Calculated results with some random noise added

At the approximate HSE06 level, a pair made of O-site F and Hf-site La in HfZrO$_4$ in Pc (ordered alloy) shows a binding energy (positive if they attract) (F_O(+1) + La_Hf(0) → F_O–La_Hf(+1)) of 0.01 eV. According to approximate HSE06, a pair made of Al-site Ga and an Al vacancy defect in AlN (remark: Ga_Al–v_Al can rearrange into a lower defect) has a transition level above valence band (-2/-3) of 2.2 eV. At the approximate HSE06 level, a pair made of Ga-site Fe and O-site N in beta-Ga$_2$O$_3$ (remark: the host may rearrange around Fe_Ga–N_O(+5); Fe_Ga–N_O(+5) may not be converged) shows a binding energy (positive if they attract) (Fe_Ga(+1) + N_O(+4) → Fe_Ga–N_O(+5)) of -0.25 eV. According to approximate HSE06, Ba on Hf's site next to Mg on Hf's site in monoclinic HfO2 in P21/c (remark: the host may rearrange around Ba_Hf–Mg_Hf(0); the host may rearrange around Ba_Hf(0)) has a binding energy (positive if they attract) (Ba_Hf(0) + Mg_Hf(0) → Ba_Hf–Mg_Hf(0)) of 1.49 eV. At the approximate r²SCAN level, H$_{\mathrm{i}}$ diffusion in bixbyite Sc$_2$O$_3$ (singly negative) shows a migration barrier (in all three dimensions) of 1.72 eV. According to approximate HSE06, a pair made of Ga-site In and Ga-site Mn in GaN has a binding energy (positive if they attract) (between neutral defects) of 0.71 eV. At the approximate HSE06 level, a pair made of P-site O and Ga-site Si in GaP shows a binding energy (positive if they attract) (between neutral defects) of 1.35 eV. According to approximate HSE06, Ga on Si's site next to P on Si's site in 4H-SiC in P63mc has a binding energy (positive if they attract) (Ga_Si(-1) + P_Si(+1) → Ga_Si–P_Si(0)) of 0.75 eV. At the approximate HSE06 level, a pair made of Zn-site Al and O-site N in InGaZnO$_4$ in P2/m (ordered alloy) shows a transition level above valence band (+1/0) of 1.26 eV. At the approximate HSE06 level, Sn on Si's site next to Sn on Si's site in α-quartz SiO2 in P3221 shows a binding energy (positive if they attract) (Sn_Si(-1) + Sn_Si(0) → Sn_Si–Sn_Si(-1)) of 0.34 eV.